formula & space group & method & reflectance (633 nm) [%] \\
\hline
CMgSc$_{2}$W & P4/mmm, tetragonal & ML-r2SCAN & 49.1 \\